Surrogate-model predictions

| Compound | Functional | Remark | Separation work [J m-2] |
|---|---|---|---|
| cubic TaN(100)/tetragonal V8N(100) junction | ML-predicted r2SCAN+rVV10 | - | 4.24 |
| cubic ZrRu(110)/cubic Ir(111) junction | ML-predicted r2SCAN+rVV10 | - | 5.06 |
| body-centered cubic Na(110)/tetragonal InGaP2(100) [zincblende (110)] junction | ML-predicted r2SCAN+rVV10 | this method failed a lab check: work of separation | 1.16 |
| Fm-3m Cu(111) on R-3 ZnTiO3(0001) | ML-predicted r2SCAN+rVV10 | this method failed a lab check: work of separation | 1.08 |
| cubic V3Ge(110)/cubic Co2MnSi(110) junction | ML-predicted r2SCAN+rVV10 | - | 4.77 |
| cubic Sc3InN(110)/tetragonal FePt(101) junction | ML-predicted r2SCAN+rVV10 | - | 2.61 |
| β-DyH2(111)/cubic PtSn2(110) junction | ML-predicted r2SCAN+rVV10 | - | 1.63 |
| cubic Ge(111)/trigonal SrSb2O6(10-11) junction | ML-predicted r2SCAN+rVV10 | - | 1.46 |
| orthorhombic BaZnOS(110)/SiC(110) [F-43m] junction | ML-predicted r2SCAN+rVV10 | - | 3.14 |
| Pm-3m ErMg(111) on P63/mmc VP(10-10) | ML-predicted r2SCAN+rVV10 | - | 2.8 |
| orthorhombic ScGe(111)/tetragonal Zr3Si(100) junction | ML-predicted r2SCAN+rVV10 | - | 2.62 |
| hexagonal Cr2AlC(0001)/rhombohedral TlSbTe2(11-20) junction | ML-predicted r2SCAN+rVV10 | this method failed a lab check: work of separation | 2.29 |
| hexagonal NdGa2(10-12)/cubic FeSi(100) junction | ML-predicted r2SCAN+rVV10 | this method failed a lab check: work of separation | 3.24 |
| face-centered cubic Pd(111)/orthorhombic PtF4(010) junction | ML-predicted r2SCAN+rVV10 | this method failed a lab check: work of separation | 1.41 |
| tetragonal Sn(110)/tetragonal WSi2(110) junction | ML-predicted r2SCAN+rVV10 | - | 1.88 |
| tetragonal Pd4Se(100)/orthorhombic LaGaO3(100) junction | ML-predicted r2SCAN+rVV10 | this method failed a lab check: work of separation | 1.44 |